Rough figures, taken from calculations and perturbed at random.

The approximate r2SCAN meta-GGA result for the partition energy (inside Ge less inside Si) of interstitial H at the Ge/Si(111) interface (1.95 × 10¹⁴ atoms per square centimeter) is about 0.09 eV.
[approximate HSE06 hybrid DFT] The partition energy (inside Al0.25Ga0.75As less inside GaAs) for Mn_Al or Mn_Ga at the Al0.25Ga0.75As/GaAs(001) interface (1.56 × 10¹⁴ atoms per square centimeter) is about -0.04 eV.
The partition energy (inside Al0.25Ga0.75N less inside GaN) obtained with approximate HSE06 hybrid DFT for P in place of N at the interface of Al0.25Ga0.75N on GaN(0001) (2.85×10¹⁴ per cm²) is 0.25 eV.
The approximate HSE06 hybrid DFT data give the partition energy (inside In0.25Ga0.75As less inside GaAs) for Zn_Ga or Zn_In at the In0.25Ga0.75As/GaAs(001) interface (1.56 × 10¹⁴ atoms per square centimeter) as about -0.12 eV.
The approximate HSE06 hybrid DFT data give the partition energy (inside Ge less inside Si0.25Ge0.75) for the Ge/Si0.25Ge0.75(001) heterojunction with an interfacial Ge or Si atom replaced by P (1.59 × 10¹⁴ atoms per square centimeter) (remark: the alloy is an ordered stand-in) as about 0.08 eV.
For substitutional Zn on Ge or Si sites at the Ge/Si(111) interface (1.95 × 10¹⁴ atoms per square centimeter), we find the approximate r2SCAN meta-GGA partition energy (inside Ge less inside Si) to be about -1.1 eV.
Checked the approximate HSE06 hybrid DFT partition energy (inside Al0.25Ga0.75As less inside GaAs) for Se in place of As at the interface of Al0.25Ga0.75As on GaAs(001) (1.56×10¹⁴ per cm²) and got -0.05 eV.
In the approximate HSE06 hybrid DFT description of N incorporated on Ge or Si sites at the boundary between the Si0.75Ge0.25 layer and the underlying Si(001) (1.69 × 10¹⁴ atoms per square centimeter) (remark: another sort of site lies lower; the alloy is an ordered stand-in; a nearly equal site gives another shift), the partition energy (inside Si0.75Ge0.25 less inside Si) is -0.04 eV.
Within the approximate r2SCAN meta-GGA approximation, the partition energy (inside Si0.75Ge0.25 less inside Si) for Bi incorporated on Ge or Si sites at the boundary between the Si0.75Ge0.25 layer and the underlying Si(110) (1.19 × 10¹⁴ atoms per square centimeter) (remark: the alloy is an ordered stand-in) takes the value about 0.01 eV.
The short answer is that the approximate HSE06 hybrid DFT partition energy (inside Si less inside Si0.75Ge0.25) for Al in place of Ge or Si at the interface of Si on Si0.75Ge0.25(001) (1.66×10¹⁴ per cm²) (remark: the alloy is an ordered stand-in) is 0.05 eV.
According to approximate r2SCAN meta-GGA, the partition energy (inside In0.5Al0.5As less inside InP) for N in place of As or P at the interface of In0.5Al0.5As on InP(001) (1.43×10¹⁴ per cm²) equals about -0.5 eV.
This section concerns substitutional P on the As site at the In0.25Ga0.75As/GaAs(001) interface (1.56 × 10¹⁴ atoms per square centimeter), whose partition energy (inside In0.25Ga0.75As less inside GaAs) in approximate r2SCAN meta-GGA is -0.02 eV.
Evaluating the partition energy (inside Si0.5Ge0.5 less inside Si) for B incorporated on Ge or Si sites at the boundary between the Si0.5Ge0.5 layer and the underlying Si(110) (1.19 × 10¹⁴ atoms per square centimeter) (remark: the alloy is an ordered stand-in) with approximate r2SCAN meta-GGA gives -0.40 eV.
The partition energy (inside In0.25Ga0.75N less inside GaN) for Bi in place of N at the interface of In0.25Ga0.75N on GaN(0001) (2.85×10¹⁴ per cm²), according to approximate HSE06 hybrid DFT, is about -0.7 eV.
Here the partition energy (inside Ge less inside Si) for substitutional Tl on Ge or Si sites at the Ge/Si(111) interface (1.95 × 10¹⁴ atoms per square centimeter) is given by approximate HSE06 hybrid DFT as -0.47 eV.
